tetragonal Ba4GaTl3 (space group I4/mcm) | ML-r2SCAN meta-GGA | real permittivity ε′ at 633 nm: -4.5
Ca2IrSn3 (space group P63/mmc) | ML-r2SCAN meta-GGA | real permittivity ε′ at 633 nm: 7.8
LuZr6TiN4 (space group P63/mmc) | ML-r2SCAN meta-GGA | real permittivity ε′ at 633 nm: 0.5
monoclinic Mg2MnPd8 (space group C2/m) | ML-r2SCAN meta-GGA | real permittivity ε′ at 633 nm: -6.5